MnBa(BO$_{3}$)$_{2}$(0 1 1) in P$\bar{1}$ (from the bulk band edges) was studied in ML-r2SCAN+U, where its ionization potential (IP) equals 6.31 eV.
The (10-2) surface of NdAs3S6 in P21/m (from the bulk band edges) was studied in ML-r2SCAN+rVV10 (remark: 4f levels left out), where its ionization potential (IP) equals 5.50 eV.
Within ML-r2SCAN+rVV10, the (110) surface of Sn5SSe4 in I4 (from the bulk band edges) is found to have an ionization potential (IP) of 4.31 eV.
LiBa$_{2}$Fe$_{2}$N$_{3}$(1 1 0) in C2/c (from the bulk band edges) was studied in ML-r²SCAN, where its ionization potential (IP) equals 1.91 eV.
Within ML-HSE, Cu$_{2}$SnO$_{5}$(10$\bar{1}$1) in P6$_{3}$/mmc (from the bulk band edges) is found to have an ionization potential (IP) of 7.56 eV.
Within ML-r²SCAN, a (1 5 1) slab of indium antimonate (InSbO$_{4}$) in Cmmm (from the bulk band edges) is found to have an ionization potential (IP) of 7.65 eV.
Within ML-HSE, Zn$_{4}$B$_{2}$BrO$_{6}$F(0 1 $\bar{1}$) in P$\bar{1}$ (from the bulk band edges) is found to have an ionization potential (IP) of 8.35 eV.
Tl$_{2}$HgS$_{2}$(1 $\bar{1}$ 3) in P$\bar{1}$ (from the bulk band edges) was studied in ML-HSE, where its ionization potential (IP) equals 5.03 eV.
BaMgS$_{2}$(1 1 0) in I$\bar{4}$2d (from the bulk band edges) was studied in ML-HSE, where its ionization potential (IP) equals 5.44 eV.
Rb$_{4}$HfO$_{4}$(0 1 1) in P$\bar{1}$ (from the bulk band edges) was studied in ML-HSE, where its ionization potential (IP) equals 3.69 eV.
AgRuGaO$_{4}$(0 0 1) in Imma (from the bulk band edges) was studied in ML-r²SCAN, where its ionization potential (IP) equals 4.94 eV.
Rb$_{2}$CdH$_{4}$(1 1 $\bar{1}$) in C2/c (from the bulk band edges) was studied in ML-HSE, where its ionization potential (IP) equals 4.89 eV.
Within ML-HSE, a (1 0 0) slab of barium trisulfide (BaS$_{3}$) in Aea2 (from the bulk band edges) is found to have an ionization potential (IP) of 4.86 eV.
Within ML-HSE, the (10-11) surface of RhF3 in R-3c (from the bulk band edges) is found to have an ionization potential (IP) of 8.22 eV.
A (10$\bar{1}$2) slab of ZnH(OH) in P3m1 (from the bulk band edges) was studied in ML-HSE, where its ionization potential (IP) equals 6.71 eV.
Within ML-r2SCAN+rVV10, Cs$_{2}$KRbLi$_{2}$I$_{6}$(0 1 0) in Cmcm (from the bulk band edges) is found to have an ionization potential (IP) of 5.52 eV.
Within ML-r²SCAN, the (112) surface of CsTlGeTe5 in I4/mcm (from the bulk band edges) is found to have an ionization potential (IP) of 4.42 eV.
Within ML-r2SCAN+U, Ba$_{2}$NiUO$_{6}$(0 0 1) in P2$_{1}$/c (from the bulk band edges) is found to have an ionization potential (IP) of 3.76 eV.
Within ML-r²SCAN, the (010) surface of MgGeN2 in P21/c (from the bulk band edges) is found to have an ionization potential (IP) of 5.52 eV.
Within ML-HSE, the (100) surface of Na2InAlSn4 in C2 (from the bulk band edges) is found to have an ionization potential (IP) of 3.84 eV.
Bi$_{4}$CdS$_{7}$(01$\bar{1}$2) in P$\bar{3}$m1 (from the bulk band edges) was studied in ML-HSE, where its ionization potential (IP) equals 5.56 eV.
LiMg$_{2}$RuH$_{7}$(10$\bar{1}$5) in P6$_{3}$/mmc (from the bulk band edges) was studied in ML-r²SCAN, where its ionization potential (IP) equals 5.89 eV.
Within ML-r2SCAN+rVV10, α-dipotassium tetrabromozincate(0 0 1) (from the bulk band edges) is found to have an ionization potential (IP) of 6.10 eV.
Within ML-HSE, Cd$_{2}$ZnSeO$_{6}$(1 1 2) in C2/m (from the bulk band edges) is found to have an ionization potential (IP) of 7.94 eV.